ML-r2SCAN gives HgCaSi (F4̄3m) a shear modulus of 24.7 GPa.
ML-r2SCAN predicts that Sr₂Mn₂Ge₃Au₅ (Cmcm) has a shear modulus of 28.8 GPa.